Predictions of a model fitted to DFT for materials that may not exist (not first-principles results)

Ag–Ge–Si–Te glass (18 at.% Ag, 20 at.% Ge, 26 at.% Si and 36 at.% Te) / ML-r2SCAN+rVV10 (remark: a learned potential made the glass) / density 5.56 g/cm3
YZrHfTiOx glass (Y:Zr:Hf:Ti = 32:30:28:10) / ML-r2SCAN+rVV10 (remark: a learned potential made the glass) / formation energy per atom (E_form) -3.73 eV atom⁻¹
MoAl5/ZnSe (110) interface / ML-DFT-r2SCAN / γ_int 0.97 J/m²
crystalline Nb3Ti deposited on amorphous HfO2 / ML-DFT-r2SCAN (remark: a learned potential made the glass) / work of separation W_sep without relaxation 3.32 J/m²
Sn-Ga-In-O glass (cation ratio Sn:Ga:In = 58:31:11) / ML-r2SCAN+rVV10 (remark: a learned potential made the glass) / formation energy per atom (E_form) -1.81 eV atom⁻¹
La6AgIn3Te2Se12 [P3] / ML-r2SCAN+rVV10 / average lattice thermal conductivity κ_L at room temperature without isotope scattering (Boltzmann transport equation, r2SCAN) 0.58 W/(m·K)
germanium aluminum yttrium oxide glass (Al/(Ge+Al+Y) = 0.13, Y/(Ge+Al+Y) = 0.07) / ML-DFT-HSE06 (remark: a learned potential made the glass) / estimated band gap (tail states included) 4.74 eV
C2/m NbAs2 (20-1) on top of Fm-3m SrS (100) / ML-r2SCAN+rVV10 with HSE06 band edges (remark: this method failed a lab check) / Schottky barrier to the conduction band 2.22 eV
TaCuSi [Pnma], (100) surface plane / ML-DFT-r2SCAN / vacuum work function 4.43 eV
K6OBr3 [R-3c] / ML-DFT-HSE06 / estimated E_g 0.12 eV
1L BiOI on a Mg (10-10) electrode / ML-r2SCAN+rVV10 with HSE06 band edges (remark: this method failed a lab check) / Schottky barrier to the conduction band -0.68 eV
Fe23B6 [Fm-3m], (210) surface plane / an ML model of the study of adsorption in HSE06 (starting from r2SCAN's structures) / HSE06 ΔE_ads(H) -0.79 eV
P21/m HfSe3 (001) grown on R-3c AlF3 (01-12) / ML-r2SCAN+rVV10 with HSE06 band edges / valence band offset E_v(HfSe3) − E_v(AlF3) 7.04 eV
Na3Ce2MnS6 [C2/m] / ML-DFT-r2SCAN / rigidity modulus 26.4 GPa
monolayer PtSe2 on Ru(10-11) / ML-r2SCAN+rVV10 / ideal work of separation (unrelaxed) 2.15 J/m²
Fe3Sb4(N2H4)2(OH)2S8 [P-1] / ML-DFT-HSE06 / estimated E_g 2.12 eV
YIr3Cu2 [P6/mmm], (30-31) surface / ML-DFT-r2SCAN / γ_surf 2.06 J/m²
CsHgLaS3 [Cmcm], (010) surface / ML-r2SCAN+rVV10 / E_vac − E_VBM 3.69 eV
LiSrP [P63/mmc], (0001) surface / ML-DFT-r2SCAN / E_vac − E_VBM 2.36 eV
P6222 NbGe2(10-10) on P-3m1 HfS2(0001) / ML-r2SCAN+rVV10 (remark: this method failed a lab check) / work of separation W_sep 1.05 J/m²
Tl in W at 600 K / ML-DFT-r2SCAN / segregation free energy at grain boundaries (ΔF_seg) -1.89 eV
Nb5Si3/CdSe (0001) interface / ML-DFT-r2SCAN / γ_int 0.76 J/m²
Sr4HgGe2PbSe8 [P-1] / ML-r2SCAN+rVV10 / effective mass of electrons 0.54 m₀
NbCr deposited on amorphous Al2O3 / ML-DFT-r2SCAN (remark: a learned potential made the glass) / work of separation W_sep without relaxation 2.65 J/m²